* glassy Ge13Sb12Te55Se20 (at.%): ML-r2SCAN+rVV10 (remark: a learned potential made the glass) Young's modulus (Y) 18.7 GPa
* glassy BO0.26N0.83: ML-r2SCAN+rVV10 (remark: a learned potential made the glass) Young's modulus (Y) 137 GPa
* amorphous Sn62Ga22Hf16 oxide: ML-r2SCAN+rVV10 (remark: a learned potential made the glass) Young's modulus (Y) 133 GPa
* glassy B2O3–Bi2O3–ZrO2 (35.4 mol% B2O3, 22 mol% Bi2O3, 42.5 mol% ZrO2): ML-r2SCAN+rVV10 (remark: a learned potential made the glass) Young's modulus (Y) 65 GPa
* amorphous Ge53In14W33: ML-r2SCAN+rVV10 (remark: a learned potential made the glass) Young's modulus (Y) 94 GPa
* glassy In23Ge18Te16S43 (at.%): ML-r2SCAN+rVV10 (remark: a learned potential made the glass) Young's modulus (Y) 31.4 GPa
* amorphous Na42Si40K18 oxide: ML-r2SCAN+rVV10 (remark: a learned potential made the glass) Young's modulus (Y) 41.3 GPa
* amorphous Si70Ti30 oxide: ML-r2SCAN+rVV10 (remark: a learned potential made the glass) Young's modulus (Y) 64 GPa
* glassy ZnO–WO3–In2O3–SnO2 (75.1 mol% ZnO, 13.8 mol% WO3, 5.8 mol% In2O3, 5.3 mol% SnO2): ML-r2SCAN+rVV10 (remark: a learned potential made the glass) Young's modulus (Y) 88 GPa
* glassy Ta2O5–Al2O3–Nb2O5 (81 mol% Ta2O5, 15 mol% Al2O3, 4 mol% Nb2O5): ML-r2SCAN+rVV10 (remark: a learned potential made the glass) Young's modulus (Y) 91 GPa
* glassy Ge29Si19S52 (at.%): ML-r2SCAN+rVV10 (remark: a learned potential made the glass) Young's modulus (Y) 24.6 GPa
* amorphous Cu57Mo43: ML-r2SCAN (remark: a learned potential made the glass; the modulus is about 15% above a fully relaxed glass's) Young's modulus (Y) 126 GPa
* glassy Ge25As18Se57 (at.%): ML-r2SCAN+rVV10 (remark: a learned potential made the glass) Young's modulus (Y) 17.9 GPa
* glassy Zn14As26S60 (at.%): ML-r2SCAN+rVV10 (remark: a learned potential made the glass) Young's modulus (Y) 20.9 GPa
* glassy Nb22In5S73 (at.%): ML-r2SCAN+rVV10 (remark: a learned potential made the glass) Young's modulus (Y) 27.8 GPa
* amorphous Ni62Al34Sr4 oxynitride with 55% N: ML-r2SCAN+rVV10 (remark: a learned potential made the glass) Young's modulus (Y) 126 GPa
* glassy Si92P8 (at.%, mass density 2.267 g cm⁻³): ML-r2SCAN+rVV10 (remark: a learned potential made the glass) Young's modulus (Y) 110 GPa
* glassy Hf17Ta11Te72 (at.%): ML-r2SCAN+rVV10 (remark: a learned potential made the glass) Young's modulus (Y) 28.7 GPa
* glassy Zr52I48 (at.%, mass density 1.983 g cm⁻³): ML-r2SCAN+rVV10 (remark: a learned potential made the glass) Young's modulus (Y) 42.3 GPa
* glassy Ga11Ge16P24S49 (at.%): ML-r2SCAN+rVV10 (remark: a learned potential made the glass) Young's modulus (Y) 30.5 GPa
* glassy Zr0.6Al0.4O1.08N0.48: ML-r2SCAN+rVV10 (remark: a learned potential made the glass) Young's modulus (Y) 153 GPa
* glassy ZnO–Al2O3–MgO–Ga2O3 (71.1 mol% ZnO, 16.9 mol% Al2O3, 8.4 mol% MgO, 3.6 mol% Ga2O3): ML-r2SCAN+rVV10 (remark: a learned potential made the glass) Young's modulus (Y) 102 GPa
* glassy Lu2O3–HfO2–BaO (23.5 mol% Lu2O3, 39.5 mol% HfO2, 37 mol% BaO): ML-r2SCAN+rVV10 (remark: a learned potential made the glass) Young's modulus (Y) 83 GPa
* glassy La2O3–ZrO2–SiO2 (57.5 mol% La2O3, 26.8 mol% ZrO2, 15.7 mol% SiO2): ML-r2SCAN+rVV10 (remark: a learned potential made the glass) Young's modulus (Y) 86 GPa
* glassy B2O3–TiO2–SrO (49.3 mol% B2O3, 25.4 mol% TiO2, 25.4 mol% SrO): ML-r2SCAN+rVV10 (remark: a learned potential made the glass) Young's modulus (Y) 54 GPa
* glassy Ta2O5–Nb2O5–In2O3 (56 mol% Ta2O5, 31 mol% Nb2O5, 13 mol% In2O3): ML-r2SCAN+rVV10 (remark: a learned potential made the glass) Young's modulus (Y) 82 GPa
* glassy Al2O3–MgO–La2O3 (38.9 mol% Al2O3, 47.3 mol% MgO, 13.7 mol% La2O3): ML-r2SCAN+rVV10 (remark: a learned potential made the glass) Young's modulus (Y) 114 GPa
* amorphous Hf62Y20Al18 oxide: ML-r2SCAN+rVV10 (remark: a learned potential made the glass) Young's modulus (Y) 143 GPa
* glassy Al2O3–TiO2–Ta2O5 (66.1 mol% Al2O3, 30.5 mol% TiO2, 3.4 mol% Ta2O5): ML-r2SCAN+rVV10 (remark: a learned potential made the glass) Young's modulus (Y) 155 GPa
* glassy Ge0.39Al0.32Ti0.29ON0.56: ML-r2SCAN+rVV10 (remark: a learned potential made the glass) Young's modulus (Y) 133 GPa
* glassy Bi0.78Al0.11Si0.11O0.98N0.38: ML-r2SCAN+rVV10 (remark: a learned potential made the glass) Young's modulus (Y) 57 GPa
* glassy SiO2–La2O3 (91.9 mol% SiO2, 8.1 mol% La2O3): ML-r2SCAN+rVV10 (remark: a learned potential made the glass) Young's modulus (Y) 64 GPa